Estimated by a model fitted to DFT

According to surrogate r2SCAN+rVV10, MoGe2 (001) [Pnma] covered by Nb2GaC (0001) [P63/mmc] has a work of separation W_sep of 4.2 J/m2.